# Predictions of a model fitted to DFT for possibly hypothetical materials (not simulated directly)

[ML-HSE06 + spin-orbit coupling] GaP/AlAs0.75Sb0.25 on In0.125Ga0.875As(001): predicted band gap of AlAs0.75Sb0.25 = 1.51 eV
[ML-HSE06 + spin-orbit coupling] GaSb/InxAl1−xAs (x = 0.8125) heterostructure, pseudomorphic on InP(001): predicted band gap of In0.8125Al0.1875As = 0.75 eV